To the reader: each result here is what a machine-learned model estimates the named functional would give, not a calculation or measurement. Some random noise has been added.

ML-r2SCAN meta-GGA puts the dopant segregation energy (best interface site relative to the semiconductor interior, negative if the interface is preferred) for one sulfur atom in an interstitial position at the interface of HfSn on Si(100) (remark: an idealized interface) at -2.3 eV.
ML-r2SCAN meta-GGA | an extra copper atom between lattice sites placed at the Ta2AlC-on-Si(111) interface (remark: an idealized interface) | dopant segregation energy (positive if the dopant prefers the semiconductor interior to every interface site) | -1.3 eV
With exchange and correlation described by ML-r2SCAN meta-GGA, the segregation energy (negative when the best interface site is more stable than a site inside the semiconductor) for an extra molybdenum atom between lattice sites at the buried interface of ScNiSi-covered Si(100) (remark: an idealized interface) is -1.51 eV.
For interstitial platinum at the Si(100) face beneath a layer of ZrOs (relaxed from COD 1523503) (remark: an idealized interface), we find the ML-r2SCAN meta-GGA segregation energy (best interface site versus semiconductor bulk, negative values favour pile-up) to be -2.9 eV.
Evaluating the segregation energy (best interface site versus semiconductor bulk, negative values favour pile-up) for interstitial chromium placed at the Os (hcp)-on-SiGe(100) interface (remark: an idealized interface) with ML-r2SCAN meta-GGA gives -1.9 eV.
The ML-r2SCAN meta-GGA value of the segregation energy (final minus initial energy as the dopant leaves the semiconductor interior for the best interface site) for one gold atom in an interstitial position at the buried interface of Pd5B2-covered Si(111) (remark: an idealized interface) is -2.24 eV.
Note on one boron atom in place of a host Si atom at the plane of contact between TaGe2 and Si(100) (remark: an idealized interface): segregation energy (energy change on moving the dopant from inside the semiconductor to its most stable interface site) with ML-r2SCAN meta-GGA is -0.74 eV.
Result for the niobium interstitial at the plane of contact between IrSn2 (relaxed from COD 9009019) and Si(110) (remark: an idealized interface), ML-r2SCAN meta-GGA level, segregation energy (negative when the best interface site is more stable than a site inside the semiconductor): -1.9 eV.
Next is interstitial chromium at the Si(100) face beneath a layer of VN (remark: an idealized interface), where ML-r2SCAN meta-GGA puts the minimum segregation energy (interface minus semiconductor interior, at the most favourable site) at -2.0 eV.
For the bulk-to-interface transfer energy (dopant energy at the best interface site minus that in the semiconductor) of Ca on Si(110) with nitrogen at a site normally held by Si at the interface (remark: an idealized interface), ML-r2SCAN meta-GGA yields -2.4 eV.
For reference, the ML-r2SCAN meta-GGA bulk-to-interface transfer energy (dopant energy at the best interface site minus that in the semiconductor) for a single cobalt interstitial at the Cu (fcc)/Ge(110) interface (remark: an idealized interface) is -1.2 eV.
